Neural-network predictions for possibly hypothetical materials (not simulated directly).

| formula | symmetry | system | method | energy to exchange two nearby atoms [eV] |
|---|---|---|---|---|
| orthorhombic TaSb<sub>10</sub>Se<sub>7</sub>S<sub>2</sub> | Cmm2 | Sb_Se–Se_Sb double antisite, charge: 0 | ML-r²SCAN+rVV10 | 0.43 |
| monoclinic ordered Ge<sub>0.3125</sub>Si<sub>0.6875</sub> | Cm | Ge_Si–Si_Ge double antisite, charge: 0 | ML-r2SCAN meta-GGA | -0.02 |
| monoclinic titanium cobalt phosphide TiCo<sub>5</sub>P<sub>3</sub> | P2<sub>1</sub>/m | Co_Ti–Ti_Co double antisite, charge: 0 | ML-r2SCAN meta-GGA | 2.24 |
| AuCuAl2S4 | I-42m | Au and Cu on each other's sites, charge: 0 | ML-r2SCAN meta-GGA | 0.08 |